A fitted model's guesses (not calculations)

formula & space group & theory & intraband plasma frequency [eV] \\
\hline
In$_{3}$NiRu$_{2}$Sc$_{3}$ & P$\bar{6}$2m & ML-r2SCAN & 3.4 \\
Mn5Fe5Pd4Ru6 & Cm & ML-r2SCAN & 2.4 \\
Ni$_{7}$PdPt$_{4}$ & P$\bar{1}$ & ML-r2SCAN & 4.9 \\
AlCrV$_{2}$ & P4/mmm & ML-r2SCAN & 2.6 \\
CuIr$_{4}$Mn$_{3}$ & Pmmm & ML-r2SCAN & 4.1 \\
K2Ni2NpSe4 & P4/mmm & ML-r2SCAN+rVV10 & 1.5 \\
Ba4La6Ti5C5 & Imm2 & ML-r2SCAN+rVV10 & 1.6 \\
Au$_{2}$Ba$_{6}$Li$_{4}$Pd$_{5}$Sn$_{3}$ & P4mm & ML-r2SCAN & 2.5 \\
FePd$_{2}$ & Pnma & ML-r2SCAN & 5.0 \\
AlMg$_{5}$Pd$_{6}$ & Immm & ML-r2SCAN & 6.8 \\
Sc$_{7}$Ge$_{2}$HCN$_{7}$ & I4/m & ML-r2SCAN & 2.9 \\
LaSc$_{3}$Zn$_{2}$ & I4mm & ML-r2SCAN & 2.6 \\
Cr$_{5}$NiPd$_{5}$Rh & P$\bar{1}$ & ML-r2SCAN & 2.5 \\
Ga$_{6}$Mg & P4/mmm & ML-r2SCAN & 8.4 \\
Cr$_{5}$Fe$_{5}$P$_{8}$Ti$_{6}$ & Pm & ML-r2SCAN & 1.4 \\
BiCoTiZr & P$\bar{3}$m1 & ML-r2SCAN & 2.0 \\